Be3ZnCu4O8 (P-3m1), (0001) surface, from the bulk band edges
functional: ML-r²SCAN
ionization potential (IP): 4.91 eV

TbMoO4F (C2/m, monoclinic), (001)-oriented surface, from the bulk band edges
functional: ML-r²SCAN
remark: 4f levels left out
ionization potential (IP): 9.19 eV

Mo2OS3 (Cm, monoclinic), (11-1)-oriented surface, from the bulk band edges
functional: ML-r²SCAN
ionization potential (IP): 5.58 eV

CaCu2F6 (C2/m), (201) surface, from the bulk band edges
functional: ML-r²SCAN
ionization potential (IP): 7.18 eV

LuSnO(PO4) (C2/c), (110) surface, from the bulk band edges
functional: ML-HSE
ionization potential (IP): 6.34 eV

SbGaTe3 (Pbca, orthorhombic), (001)-oriented surface, from the bulk band edges
functional: ML-r2SCAN+rVV10
ionization potential (IP): 5.06 eV

LaCdAsO (P4/nmm), (101) surface, from the bulk band edges
functional: ML-HSE
ionization potential (IP): 3.83 eV

MgBr2·H2S (Pnma), (102) surface, from the bulk band edges
functional: ML-HSE
ionization potential (IP): 7.66 eV

CaGeVO4 (Pnma, orthorhombic), (100)-oriented surface, from the bulk band edges
functional: ML-r2SCAN+U
ionization potential (IP): 2.59 eV

CsPrP4O12 (P21/c, monoclinic), (210)-oriented surface, from the bulk band edges
functional: ML-HSE
remark: 4f levels left out
ionization potential (IP): 8.96 eV

Cs3NpO2Br4 (C2/c), (100) surface, from the bulk band edges
functional: ML-HSE
ionization potential (IP): 5.31 eV

Li5NbO5 (C2/m, monoclinic), (010)-oriented surface, from the bulk band edges
functional: ML-HSE
ionization potential (IP): 6.56 eV

BaCuTeF (P4/nmm, tetragonal), (102)-oriented surface, from the bulk band edges
functional: ML-r²SCAN
ionization potential (IP): 3.51 eV

Cs2RuO4 (Pnma, orthorhombic), (010)-oriented surface, from the bulk band edges
functional: ML-r²SCAN
ionization potential (IP): 4.20 eV

ordered GeS0.75Se0.25 (P2/c, monoclinic), (121)-oriented surface, from the bulk band edges
functional: ML-HSE
ionization potential (IP): 5.10 eV

Mg2MnO4 (I4/mmm, tetragonal), (301)-oriented surface, from the bulk band edges
functional: ML-HSE
ionization potential (IP): 7.51 eV